Estimates, from a fitted model

For each compound: ML-estimated highest phonon frequency [meV]; ML-estimated α_L [10⁻⁶/K]; ML-estimated volume per atom [Å³]
HoCaO₃ (Pnma) | 79.2 10.6 14.02
ScBr3 | 35.0 23.6 30.5
CeCuP₂ | 38.7 13.1 18.40
Ge0.94Pb0.06 | 36.1 6.6 23.4
K₁.₉₉₆Li₀.₀₀₄O₂ | 97.7 30.6 19.03
C₆S₂Cl₄ | 184 31.9 18.56
Mo₀.₃Nd₀.₇C₁.₀₀₇ | 110 7.8 15.60
Ga₀.₉₉Fe₁.₀₁O₃ | 86.9 8.8 10.28
Ba₂AgIO₆ | 85.5 14.1 15.27